Task: estimate the ML model of the study of adsorption in HSE06+D4 (starting from r²SCAN's structures) result for the (111) surface of WPd7 (space group Fm-3m).
Answer: adsorption energy of hydrogen from HSE06 with the D4 dispersion correction -0.97 eV

Task: estimate the ML model of the study of adsorption in HSE06 (starting from r²SCAN+rVV10's structures) result for a (010) slab of monoclinic P2 Te3 (space group Cc, no. 9).
Answer: oxygen adsorption energy calculated with the HSE06 hybrid functional 1.05 eV